Estimates from a network trained on simulations (not first-principles results)

With ML-r²SCAN, we obtain for RuMg2 [I4/mmm] (remark: without LO-TO splitting) a highest Γ-point phonon frequency of 337 cm-1. With ML-r²SCAN, we obtain for tetragonal Sc4AlSn2Pt2Au15 [I4/mmm] (remark: without LO-TO splitting) a highest Γ-point phonon frequency of 250 cm-1. Calculations on rhombohedral Li8TiO6 [R-3] with ML-r²SCAN (remark: without LO-TO splitting) yield a highest Γ-point phonon frequency of 682 cm-1. With ML-r²SCAN, we obtain for trigonal Ca4HfC9 [P-3m1] (remark: without LO-TO splitting) a highest Γ-point phonon frequency of 1773 cm-1. Calculations on orthorhombic Sr2Fe2O5 [Pbcn] with ML-r2SCAN+U (remark: without LO-TO splitting) yield a highest Γ-point phonon frequency of 734 cm-1. With ML-r²SCAN, we obtain for rhombohedral PtScN2 [R-3m] (remark: without LO-TO splitting) a highest Γ-point phonon frequency of 708 cm-1. Calculations on orthorhombic Hf2Mg3P2O12 [Immm] with ML-r2SCAN+rVV10 (remark: without LO-TO splitting) yield a highest Γ-point phonon frequency of 1079 cm-1. With ML-r²SCAN, we obtain for orthorhombic RbHg2S3 [Cmcm] (remark: without LO-TO splitting) a highest Γ-point phonon frequency of 384 cm-1. Calculations on Ca3B2S6 [C2/c] with ML-r²SCAN (remark: without LO-TO splitting) yield a highest Γ-point phonon frequency of 878 cm-1. With ML-r²SCAN, we obtain for BaV2Ga20 [Fd-3m] (remark: without LO-TO splitting) a highest Γ-point phonon frequency of 282 cm-1. With ML-r2SCAN+rVV10, we obtain for orthorhombic AgCdSI [Pnn2] (remark: without LO-TO splitting) a highest Γ-point phonon frequency of 312 cm-1. Calculations on triclinic YbBi2S4 [P-1] with ML-r²SCAN (remark: without LO-TO splitting) yield a highest Γ-point phonon frequency of 302 cm-1. Calculations on MgTi4(PO4)6 [P-1] with ML-r2SCAN+U (remark: without LO-TO splitting) yield a highest Γ-point phonon frequency of 1255 cm-1. With ML-r2SCAN+rVV10, we obtain for orthorhombic BaY2Se4 [Pnma] (remark: without LO-TO splitting) a highest Γ-point phonon frequency of 229 cm-1. With ML-r²SCAN, we obtain for orthorhombic NiPd2O3 [Cccm] (remark: without LO-TO splitting) a highest Γ-point phonon frequency of 651 cm-1. Calculations on monoclinic MnMo2S4 [C2/m] with ML-r2SCAN+rVV10 (remark: without LO-TO splitting) yield a highest Γ-point phonon frequency of 410 cm-1. With ML-r2SCAN+U, we obtain for hexagonal K3VF8 [P63mc] (remark: without LO-TO splitting) a highest Γ-point phonon frequency of 658 cm-1. With ML-r²SCAN, we obtain for cubic LiAlSn [F-43m] (remark: without LO-TO splitting) a highest Γ-point phonon frequency of 314 cm-1. Calculations on triclinic Sn2GeRuS4 [P-1] with ML-HSEsol (remark: without LO-TO splitting) yield a highest Γ-point phonon frequency of 377 cm-1. Calculations on BaPtP8O12F6 [P2/m] with ML-HSE (remark: without LO-TO splitting) yield a highest Γ-point phonon frequency of 1209 cm-1. Calculations on cubic Y2Ta4SiN2 [Fm-3m] with ML-r²SCAN (remark: without LO-TO splitting) yield a highest Γ-point phonon frequency of 575 cm-1. Calculations on monoclinic C3H9Cl2CuNO2 [P21/c] with ML-r²SCAN (remark: without LO-TO splitting) yield a highest Γ-point phonon frequency of 3531 cm-1. Calculations on monoclinic CsY3Cu2Te6 [C2/m] with ML-r²SCAN (remark: without LO-TO splitting) yield a highest Γ-point phonon frequency of 186 cm-1. With ML-r2SCAN+rVV10, we obtain for Au2Al2O5F2 [C2/c] (remark: without LO-TO splitting) a highest Γ-point phonon frequency of 833 cm-1. Calculations on triclinic GaMoP3Pb4O12 [P-1] with ML-r²SCAN (remark: without LO-TO splitting) yield a highest Γ-point phonon frequency of 1071 cm-1. With ML-r2SCAN+rVV10, we obtain for tetragonal ordered Mn3Zn0.5Cd0.5Te4 [P-4m2] (remark: without LO-TO splitting) a highest Γ-point phonon frequency of 218 cm-1. With ML-r²SCAN, we obtain for rhombohedral Mg2Ti3PdRu3Pb [R3m] (remark: without LO-TO splitting) a highest Γ-point phonon frequency of 318 cm-1. With ML-r2SCAN+rVV10, we obtain for FrV2O12 [P-1] (remark: without LO-TO splitting) a highest Γ-point phonon frequency of 1451 cm-1. Calculations on tetragonal Na4ThW4O16 [I41/a] with ML-r²SCAN (remark: without LO-TO splitting) yield a highest Γ-point phonon frequency of 978 cm-1. Calculations on orthorhombic ordered HfSe1.5S0.5 [Pmn21] with ML-r2SCAN+rVV10 (remark: without LO-TO splitting) yield a highest Γ-point phonon frequency of 296 cm-1. Calculations on rhombohedral Lu3InO6 [R-3] with ML-r²SCAN (remark: without LO-TO splitting) yield a highest Γ-point phonon frequency of 626 cm-1. Calculations on monoclinic TlY(CO3)2 [C2/c] with ML-r2SCAN+U (remark: without LO-TO splitting) yield a highest Γ-point phonon frequency of 1510 cm-1.